# A fitted model's guesses (not calculations)

- amorphous Si21Te39Se40: ML-r²SCAN+D3 (remark: a learned potential made the glass) formation energy E_f -0.15 eV atom⁻¹
- amorphous 83SiO2-17TiO2 (mol%): ML-r2SCAN meta-GGA (remark: a learned potential made the glass) formation energy E_f -2.94 eV atom⁻¹
- amorphous Al55Ge45 oxide: ML-r2SCAN meta-GGA (remark: a learned potential made the glass) formation energy E_f -2.63 eV atom⁻¹
- amorphous Si0.5La0.36Ta0.14O1.519N0.247: ML-r2SCAN meta-GGA (remark: a learned potential made the glass) formation energy E_f -2.97 eV atom⁻¹
- amorphous Si0.88La0.12O1.011N0.619: ML-r2SCAN meta-GGA (remark: a learned potential made the glass) formation energy E_f -2.22 eV atom⁻¹
- amorphous 77.3SiO2-11.7La2O3-11Al2O3 (mol%): ML-r2SCAN meta-GGA (remark: a learned potential made the glass) formation energy E_f -3.11 eV atom⁻¹
- amorphous 37.4Ta2O5-36.5Al2O3-26.1SiO2 (mol%): ML-r2SCAN meta-GGA (remark: a learned potential made the glass) formation energy E_f -3.00 eV atom⁻¹
- amorphous Si0.84Mg0.16O0.998N0.561: ML-r2SCAN meta-GGA (remark: a learned potential made the glass) formation energy E_f -2.16 eV atom⁻¹
- amorphous As24Si10Se32Te34: ML-r²SCAN+D3 (remark: a learned potential made the glass) formation energy E_f -0.04 eV atom⁻¹
- amorphous Ge44Al28Mg28 oxynitride with 37% N: ML-r2SCAN meta-GGA (remark: a learned potential made the glass) formation energy E_f -1.95 eV atom⁻¹
- amorphous Al47Si29Ti24 oxide: ML-r2SCAN meta-GGA (remark: a learned potential made the glass) formation energy E_f -3.04 eV atom⁻¹
- amorphous Si0.88Sc0.12O1.363N0.385: ML-r2SCAN meta-GGA (remark: a learned potential made the glass) formation energy E_f -2.51 eV atom⁻¹